Estimated by a model fitted to DFT

Fm-3m LiI(111) on P3121 Se(10-10) | ML-r2SCAN+rVV10 | work of separation 0.26 J m⁻²
CdCN2(01-12) [R-3m] with a LaCu2(10-11) [P6/mmm] overlayer | ML-r2SCAN+rVV10 (remark: this method failed a lab check: work of separation) | work of separation 1.42 J m⁻²